Surrogate-model predictions

[surrogate r²SCAN+rVV10] R-3m Sr3P2O8(01-12)/P2_1/c LaTaO4(001): work of separation W_sep = 1.87 J m⁻²
[surrogate r²SCAN+rVV10] Pnnm NiSb2(110)/I4/mcm Hf2Ge(211): work of separation W_sep = 2.69 J m⁻²
[surrogate r²SCAN+rVV10] Fm-3m SrSe(100)/I4/mmm BaO2(001): work of separation W_sep = 0.43 J m⁻²
[surrogate r²SCAN+rVV10] P6_222 CrSi2(10-10)/R-3m RbSmO2(10-14): work of separation W_sep = 1.52 J m⁻²
[surrogate r²SCAN+rVV10] Im-3m Fe(110)/Pnma PrScO3(100) (remark: this method failed a lab check: work of separation): work of separation W_sep = 1.91 J m⁻²
[surrogate r²SCAN+rVV10] Pnma PdGe(111) on I4/mmm Ba2ZrS4(001) (remark: this method failed a lab check: work of separation): work of separation W_sep = 0.96 J m⁻²
[surrogate r²SCAN+rVV10] HfSi2(101) with an Al(001) overlayer (remark: this method has passed no lab check, and failed one on pairs that react): work of separation W_sep = 2.07 J m⁻²
[surrogate r²SCAN+rVV10] R-3m Y2C(0001)/P6/mmm Li3N(10-10) (remark: this method failed a lab check: work of separation): work of separation W_sep = 0.99 J m⁻²
[surrogate r²SCAN+rVV10] P2_1/c MoO2(10-1)/Fm-3m Cu(111): work of separation W_sep = 1.33 J m⁻²
[surrogate r²SCAN+rVV10] R-3m Sb(0001)/P4/mmm PdHg(110): work of separation W_sep = 1.08 J m⁻²
[surrogate r²SCAN+rVV10] R-3m KNdS2(0001)/R-3m Sr2NI(0001): work of separation W_sep = 0.31 J m⁻²
[surrogate r²SCAN+rVV10] R-3m MoB2(01-12)/Fm-3m LaS(100): work of separation W_sep = 2 J m⁻²
[surrogate r²SCAN+rVV10] R3m NiS(10-11)/Pm-3m ScAl3(100): work of separation W_sep = 2.43 J m⁻²
[surrogate r²SCAN+rVV10] Fd-3m LaPt2(110)/P2_1/c LaTaO4(001) (remark: this method failed a lab check: work of separation): work of separation W_sep = 1.67 J m⁻²
[surrogate r²SCAN+rVV10] Pm-3n Nb3Au(110) on R-3m Sb(0001): work of separation W_sep = 2.72 J m⁻²
[surrogate r²SCAN+rVV10] P6_3/mmc PtSb(10-11)/P-4m2 HgCdTe2(001) [zincblende (100)] (remark: this method failed a lab check: work of separation): work of separation W_sep = 0.87 J m⁻²
[surrogate r²SCAN+rVV10] Im-3m Fe(100)/P4/nmm SnO(001) (remark: this method failed a lab check: work of separation): work of separation W_sep = 1.37 J m⁻²
[surrogate r²SCAN+rVV10] P4/nmm LaCuOSe(102)/Fm-3m BaO(100): work of separation W_sep = 0.93 J m⁻²
[surrogate r²SCAN+rVV10] Pm-3m TiRu(111) on R-3c IrF3(01-12) (remark: this method failed a lab check: work of separation): work of separation W_sep = 2.98 J m⁻²
[surrogate r²SCAN+rVV10] Fm-3m K2SnCl6(111)/P3_121 BaZnO2(10-10): work of separation W_sep = 0.55 J m⁻²
[surrogate r²SCAN+rVV10] I4/mcm Ta2B(211)/Pm-3m BaSnO3(100) (remark: this method failed a lab check: work of separation): work of separation W_sep = 3.04 J m⁻²
[surrogate r²SCAN+rVV10] P6_3/mmc Nd(0001)/I4/mcm Ta5Si3(110): work of separation W_sep = 3.18 J m⁻²
[surrogate r²SCAN+rVV10] P63/mmc NiAs(10-10) on Pbcm CaNb2O4(010) (remark: this method failed a lab check: work of separation): work of separation W_sep = 1.43 J m⁻²
[surrogate r²SCAN+rVV10] brookite-type TiO2(001) with a La(001) overlayer (remark: this method failed a lab check: a work of adhesion's change between two substrates): work of separation W_sep = 2.07 J m⁻²